{"compound": "Ga1 H1 O2 (10-1) surface", "space_group": "P21/c, #14", "method": "ML-r²SCAN+rVV10", "specific surface energy [J/m^2]": 1.0}
{"compound": "Be1 Cd2 Te3 (100) surface", "space_group": "Cmc21, #36", "method": "ML-r²SCAN+rVV10", "specific surface energy [J/m^2]": 0.4}
{"compound": "La1 Nd3 Te6 (010) surface", "space_group": "C2/m, #12", "method": "ML-DFT-r2SCAN", "specific surface energy [J/m^2]": 0.5}
{"compound": "La12Co5Au", "space_group": "C2/m", "system": "(100) surface", "method": "ML-DFT-r2SCAN", "specific surface energy [J/m^2]": 0.6}
{"compound": "As2 Hf3 O1 (021) surface", "space_group": "Cm, #8", "method": "ML-DFT-r2SCAN", "specific surface energy [J/m^2]": 1.3}
{"compound": "Sb4 Sc5 Sn3 Tl2 Zn2 (11-20) surface", "space_group": "R3m, #160", "method": "ML-r²SCAN+rVV10", "specific surface energy [J/m^2]": 0.9}
{"compound": "Ag2 Ir1 Si2 (20-1) surface", "space_group": "C2/m, #12", "method": "ML-DFT-r2SCAN", "specific surface energy [J/m^2]": 1.0}
{"compound": "In8 O21 S3 Te4 (001) surface", "space_group": "P42/mnm, #136", "method": "ML-DFT-r2SCAN", "specific surface energy [J/m^2]": 0.6}
{"compound": "Cr2 Ir1 N1 (01-18) surface", "space_group": "R3m, #160", "method": "ML-DFT-r2SCAN", "specific surface energy [J/m^2]": 2.4}
{"compound": "FrReO4", "space_group": "I41/a", "system": "(110) surface", "method": "ML-DFT-r2SCAN", "specific surface energy [J/m^2]": 0.2}
{"compound": "Sr4Se3S", "space_group": "P4/mmm", "system": "(101) surface", "method": "ML-r²SCAN+rVV10", "specific surface energy [J/m^2]": 0.7}
{"compound": "Ba1 F6 Ti1 (0001) surface", "space_group": "R-3, #148", "method": "ML-r²SCAN+U", "specific surface energy [J/m^2]": 0.3}